Estimates, from a fitted model

For each compound: ML-estimated forbidden gap [eV]; ML-estimated ΔH_f [eV/atom]
MnKBr₃ | 4.3 -1.57
Sm0.05La0.95AsO3 | 3.6 -2.74
AlP₀.₄Sb₀.₆ | 1.7 -0.45
CrBi₂O₆ | 1.7 -1.47
Tl₂Si₂S₅ | 2.8 -0.73
Ba2La2S2O3 | 3.7 -3.13
Mg4In14P12Se4S3 | 1.7 -0.62
Mg₃La₃O₅P₃Si | 2.4 -2.62
Ga₀.₀₇Ge₀.₉₃ | 0.64 0.01
Eu₀.₀₆Lu₀.₉₄AsO₄ | 5.6 -2.68
Mn₂Si₀.₀₈Ge₀.₉₂O₄ | 3.9 -2.11
Gd4TiTe3SeO4 | 0.24 -2.71
SrSi₀.₀₅HgSn₀.₉₅S₄ | 2.7 -0.99
BaAg₂Ge₀.₉Si₀.₁Se₄ | 1.6 -0.81
Ga0.39AsB0.61 | 1.6 -0.16
MoSn₁.₉₅Ge₀.₀₅O₆ | 1.6 -1.96